ML estimates for real and hypothetical materials (not simulated directly)

compound, symmetry, case, theory, remark, result
amorphous GaGeTeS (atomic ratio Ga:Ge:Te:S = 13:26:21:40), -, -, ML-r²SCAN+D3, a learned potential made the glass, energy of formation -0.28 eV/atom
In3SbS4, #62, -, ML-r²SCAN+rVV10, -, shear elastic modulus 17.8 GPa
LuSi on InAlP2(110), -, -, ML-r²SCAN with HSE06 band edges, this method failed a lab check, Ec − EF at the interface 0.93 eV
Sn3Ca2O8, #96, H_i, "an ML model of the study of a defect (r²SCAN, against HSE06's band edges)", further charges may be stable, "formation energy of the defect with the Fermi level at mid-gap, under growth conditions that favour it -0.24 eV"
K0.5Ag0.5NbO3/KTaO3 on LaGaO3(001), -, -, an ML model of a dielectric-dependent hybrid + SOC, this method failed a lab check, conduction band lineup (KTaO3 measured from K0.5Ag0.5NbO3) 0.59 eV
PdCuFe6Sr2, #14, -, "ML-r²SCAN, quasi-harmonic to first order", -, mean linear thermal expansion coefficient at 300 K from r2SCAN 13.5 ppm/°C
Cu(001) on TiC(001) (rock salt structure), -, -, ML-r²SCAN+rVV10, this method failed a lab check, work of separation W_sep 2.58 J/m2
Fm-3m ZrO2(111) on R3m Ga3PO7(11-20), -, -, ML-r²SCAN+rVV10 with HSE06 band edges, -, valence band lineup (ZrO2 measured from Ga3PO7) 0.49 eV
Mo, -, Co at infinite dilution, ML-DFT-r2SCAN, -, solution enthalpy referenced to the pure solute element 0.89 eV
CaCdHg2O4, Aea2, -, ML-DFT-r2SCAN, -, bulk elastic modulus 71 GPa
BN(0001) [P6_3/mmc]/BiAlO3(11-20) [R3c] interface, -, -, ML-r²SCAN+rVV10 with HSE06 band edges, -, valence band lineup (BN measured from BiAlO3) 0.91 eV
amorphous Sb17As14Ge11S39Te19, -, -, an ML model of a learned potential, -, density ρ 4.18 g/cm^3